Approximate values: calculated results with some random noise added.

Method: approximate r2SCAN+rVV10 with HSE06 band edges; property: ΔEc (antimonene relative to HgI2); structure: an antimonene/HgI2 heterobilayer; value: 0.39 eV.
For MoSeS on Mo0.75W0.25S2, the approximate r2SCAN+rVV10 with HSE06 band edges ΔEc (MoSeS relative to Mo0.75W0.25S2) is about -0.37 eV.
If approximate r2SCAN+rVV10 with HSE06 band edges is used for ZrNCl on PtSe2, the resulting ΔEc (ZrNCl relative to PtSe2) is -0.16 eV.
The approximate r2SCAN+rVV10 with HSE06 band edges functional places the ΔEc (LaOBr relative to Bi2Te3) for LaOBr on Bi2Te3 at about 2.3 eV.
Turning to a PtTeSe/HfS2 heterobilayer, the approximate r2SCAN+rVV10 with HSE06 band edges ΔEc (PtTeSe relative to HfS2) amounts to about 0.61 eV.
At the approximate r2SCAN+rVV10 with HSE06 band edges level, the ΔEc (CaI2 relative to InOBr) for a CaI2/InOBr heterobilayer is 1.82 eV.
What does approximate r2SCAN+rVV10 with HSE06 band edges give for the ΔEc (BN relative to MoSe2) of a BN/MoSe2 heterobilayer? 3.03 eV.
Property: ΔEc (Bi2Te2Se relative to ZrNBr); system: a Bi2Te2Se/ZrNBr heterobilayer; approximate r2SCAN+rVV10 with HSE06 band edges value: about -0.9 eV.
The approximate r2SCAN+rVV10 with HSE06 band edges ΔEc (WSe2 relative to PtSe2) for WSe2 on PtSe2 is about 0.2 eV.
Q: What is the approximate r2SCAN+rVV10 with HSE06 band edges ΔEc (ZrSeS relative to PtTeS) for a ZrSeS/PtTeS heterobilayer? A: about 0.7 eV.
Turning to SnS on ZrNI, the approximate r2SCAN+rVV10 with HSE06 band edges ΔEc (SnS relative to ZrNI) amounts to about 1.27 eV.
